# ML estimates for possibly hypothetical materials (not calculations)

We ran ML-r2SCAN on Zn in Ni at 800 K and found that its free energy of grain boundary segregation is -0.17 eV. We ran ML-r2SCAN on ordered Ge0.5Si0.5F3 (space group Fmmm, No. 69) (remark: without LO-TO splitting) and found that its maximum zone-center phonon frequency (no LO-TO splitting) is 781 1/cm.